Estimates, from a fitted model

Columns: ML-estimated band gap E_g [electronvolts]; ML-estimated Debye temperature Θ_D [K]; ML-estimated shear modulus μ [GPa]; ML-estimated volume per atom [Å^3]; ML-estimated dielectric constant
Pb0.099Ba0.231Cd0.541Sr0.129F2 (Fm-3m), 6.44, 283, 26.7, 15.1, 12
PbCl1.99Br0.01, 4.39, 148, 10.7, 26, 36
KRb2SbBr6, 2.51, 126, 6.1, 38, 10
HLaSe2 (R-3m), 2.59, 190, 16.1, 25, 14
PrF2.4Cl0.6, 7.51, 323, 35.9, 15.8, 12
BaLu2Zn0.01Ni0.99O5, 2.27, 345, 75, 13.3, 21
KMgBr3, 6.22, 190, 11.1, 29, 8.0
KYSe2, 3.27, 256, 24.9, 29, 11
Sn0.15Te0.2Pb0.85Se0.8, 0.11, 179, 25.4, 30, 340
AgHg2InS4, 1.10, 170, 15.0, 25, 15
Sb7O5F11, 4.32, 219, 14.8, 16.9, 15
Cs2ZnGe2.4Pb0.6Se8, 2.03, 154, 10.4, 31, 10
BaAl2Si2S8, 4.01, 292, 18.5, 24, 9
Mg0.8Sr0.2CdSi, 0.62, 352, 42.2, 22, 23
TiRh0.95Pt0.05Sb, 1.38, 327, 57, 18.6, 26
K2Hf2O5, 4.94, 386, 56, 15.3, 15